crystal; space group; functional; shear modulus G [GPa]
Cu2AgGa; P4/mmm; ML-r2SCAN meta-GGA; 34.6
BaGeS2; Pmc21; ML-r2SCAN+rVV10; 25.0
ScLa3S6; R-3, No. 148; ML-r2SCAN meta-GGA; 18.6
AuCoSe4; P2/m, No. 10; ML-r2SCAN meta-GGA; 31.6
IrSr6N; C2/m, No. 12; ML-r2SCAN+rVV10; 11.7
TiZr2O6; P212121, No. 19; ML-r2SCAN meta-GGA; 80
Li2ZnSiTe2O2; Fmm2; ML-r2SCAN meta-GGA; 21.9
ZnNi4Ca; P63mc, No. 186; ML-r2SCAN meta-GGA; 57